Approximate values from a learned model:

[ML-r2SCAN meta-GGA] FeMn3Na3KP4 (space group No. 62): energy of formation = -0.58 eV per atom